Approximate values from a learned model for materials that may not exist (not simulated directly).

Compound  Functional  Remark  Electron injection barrier [eV]
CsCl(110) contacted by ZrSi$_{2}$(010)  ML-r2SCAN+rVV10 with HSE06 band edges  this method failed a lab check  1.62
Ge$_{2}$As$_{2}$Te$_{5}$(0001) contacted by Pt(100)  ML-r2SCAN+rVV10 with HSE06 band edges  this method failed a lab check  0.20
GdTaO$_{4}$(001) contacted by Ta$_{4}$AlC$_{3}$(0001)  ML-r2SCAN+rVV10 with HSE06 band edges  this method failed a lab check; 4f levels left out  1.35
LiBr(100) contacted by Co$_{2}$MnSi(111), lattice match 2  ML-r2SCAN+rVV10 with HSE06 band edges  this method failed a lab check  2.44
Fe$_{2}$O$_{3}$(10$\bar{1}$1) contacted by Mo$_{2}$C(010)  ML-r2SCAN+rVV10 with HSE06 band edges  this method failed a lab check  1.14
Cu$_{2}$WS$_{4}$(001) contacted by hexagonal NbN(10$\bar{1}$1)  ML-r2SCAN+rVV10 with HSE06 band edges  this method failed a lab check  0.68
Bi$_{2}$Se$_{3}$(0001) contacted by NiB(010)  ML-r2SCAN+rVV10 with HSE06 band edges  this method failed a lab check  -0.80
AlGaAs$_{2}$(100) [zincblende (110)] contacted by Mo$_{2}$GaC(10$\bar{1}$0)  ML-r2SCAN+rVV10 with HSE06 band edges  this method failed a lab check  0.83
CsH(111) contacted by Ti$_{3}$Al(20$\bar{2}$1)  ML-r2SCAN+rVV10 with HSE06 band edges  this method failed a lab check  1.38
P63/mmc Tc(10-11) on P3121 BaZnO2(10-10)  ML-r2SCAN+rVV10 with HSE06 band edges  this method failed a lab check  1.20
LaCuOS(102) contacted by BaAg$_{5}$(10$\bar{1}$0)  ML-r2SCAN+rVV10 with HSE06 band edges  this method failed a lab check  1.54
IrAs$_{3}$(100) contacted by MgAg(111)  ML-r2SCAN+rVV10 with HSE06 band edges  this method failed a lab check  1.08